These calculated values have been blurred a little, so none is exact.

In this work, the electron barrier from the lower sheet into the upper for a vertical WSeS/PtTeS heterostructure of monolayers at the approximate r²SCAN+rVV10 with HSE06 band edges level is 1.18 eV.
Q: What is the approximate r²SCAN+rVV10 with HSE06 band edges electron barrier from the lower sheet into the upper for a vertical MoSe2/antimonene heterostructure of monolayers? A: -0.45 eV.
In the case of a vertical PtTeSe/WSSe heterostructure of monolayers, the electron barrier from the lower sheet into the upper from approximate r²SCAN+rVV10 with HSE06 band edges is -0.9 eV.
In the case of a vertical MoTeSe/MoSSe heterostructure of monolayers, the electron barrier from the lower sheet into the upper from approximate r²SCAN+rVV10 with HSE06 band edges is about -0.2 eV.
According to approximate r²SCAN+rVV10 with HSE06 band edges, the electron barrier from the lower sheet into the upper for a vertical PtSTe/WTe2 heterostructure of monolayers equals about -0.28 eV.
The short answer is that the approximate r²SCAN+rVV10 with HSE06 band edges electron barrier from the lower sheet into the upper for a vertical GeS/BiOI heterostructure of monolayers is 2.08 eV.
With the approximate r²SCAN+rVV10 with HSE06 band edges functional, the electron barrier from the lower sheet into the upper for a vertical ZrSSe/PtTe2 heterostructure of monolayers (remark: unreliable, as it has next to no gap) works out to about -0.9 eV.
Approximate r²SCAN+rVV10 with HSE06 band edges | a vertical MoSTe/PdSe2 heterostructure of monolayers | electron barrier from the lower sheet into the upper | about 0.16 eV
Approximate r²SCAN+rVV10 with HSE06 band edges electron barrier from the lower sheet into the upper for a vertical ZrSeS/PtSe2 heterostructure of monolayers: about -0.6 eV.
Note on a vertical SnS/BiITe heterostructure of monolayers: electron barrier from the lower sheet into the upper with approximate r²SCAN+rVV10 with HSE06 band edges is about 1.3 eV.
Note that the approximate r²SCAN+rVV10 with HSE06 band edges electron barrier from the lower sheet into the upper for InOCl on SiH is -1.57 eV.
For a vertical PtS2/HfSSe heterostructure of monolayers, the electron barrier from the lower sheet into the upper at the approximate r²SCAN+rVV10 with HSE06 band edges level of theory is 0.65 eV.
Based on approximate r²SCAN+rVV10 with HSE06 band edges, the electron barrier from the lower sheet into the upper for a vertical WSeS/PtSTe heterostructure of monolayers is estimated at 0.43 eV.
The table lists the approximate r²SCAN+rVV10 with HSE06 band edges electron barrier from the lower sheet into the upper for a vertical LaOI/GaSe heterostructure of monolayers as 0.57 eV.
Within the approximate r²SCAN+rVV10 with HSE06 band edges approximation, the electron barrier from the lower sheet into the upper for a vertical antimonene/TeO2 heterostructure of monolayers takes the value about -0.43 eV.
The value we adopt for the approximate r²SCAN+rVV10 with HSE06 band edges electron barrier from the lower sheet into the upper of a vertical SnS/CdI2 heterostructure of monolayers is about 0.60 eV.
Checked the approximate r²SCAN+rVV10 with HSE06 band edges electron barrier from the lower sheet into the upper for a vertical PtS2/W0.5Mo0.5Te2 heterostructure of monolayers and got -0.07 eV.
